The following values are all machine-learning estimates of the named functional's results, rather than calculations or measurements. Some random noise has been added.

We consider TaN (101̄1) (ε-TaN structure) coated with Os (0001), with 12.6 atoms of S per square nanometre at the boundary (remark: this method has passed no lab check, and failed one on pairs that react), for which the ML-predicted r²SCAN+rVV10 relaxed film-substrate work of separation is about 3.0 J/m².
Going by ML-predicted HSE06, the pair binding energy (energy released on pairing) for neutral pair from neutral constituents for the (Cu_Ge–Bi_O) defect complex in rutile germanium oxide (#136) should be 5.5 eV.
[ML-predicted r2SCAN] The interfacial segregation energy for an interface between Mo and SiGe (110) containing an extra Zn atom between lattice sites (remark: an idealized interface) is -2.4 eV.
Checked the ML-predicted r2SCAN dopant segregation energy (best interface site relative to the semiconductor interior, negative if the interface is preferred) for the Hf_i defect placed at the HfGe (FeB type)-on-SiGe (001) interface (remark: an idealized interface) and got -3.0 eV.
Next is the Br_O–Mo_i pair in beta-Ga2O3, where ML-predicted HSE06 puts the complex binding energy for neutral defects (positive = bound) at -1.2 eV.
With the ML-predicted r²SCAN+rVV10 functional, the work of separation (relaxed, with the impurity staying on whichever surface gives the lower energy) for Sn (100) on TaN (101̄1) (ε-TaN structure) with 5.4e14 C atoms per square centimetre between them (remark: this method has passed no lab check, and failed one on pairs that react) works out to 1.2 J/m².
For an interface between Sc₃Si₅ and SiGe (110) containing one Al atom in an interstitial position (remark: an idealized interface), the minimum segregation energy (interface minus semiconductor interior, at the most favourable site) expected from ML-predicted r2SCAN is -2.6 eV.
For S at an interstitial site placed at the HfO₂-on-Si (001) interface (remark: an idealized interface; a learned potential made the glass), the ML-predicted r2SCAN bulk-to-interface transfer energy (dopant energy at the best interface site minus that in the semiconductor) is about -1.3 eV.
When a single H interstitial located at the Si (001)/HfZn₂ (relaxed from COD 7221109) boundary (remark: an idealized interface) is treated with ML-predicted r2SCAN, the bulk-to-interface transfer energy (dopant energy at the best interface site minus that in the semiconductor) is -0.96 eV.
The ML-predicted HSE06 result for the binding energy of the complex (energy released on pairing) for neutral pair from neutral constituents of Li on a lattice site adjacent to Ni on a lattice site in diamond-cubic Ge is 1.2 eV.
Q: What is the ML-predicted r2SCAN dopant segregation energy (positive if the dopant prefers the semiconductor interior to every interface site) for the Fe_i defect at the Si (110) face beneath a layer of ScCo (remark: an idealized interface)? A: -2.3 eV.
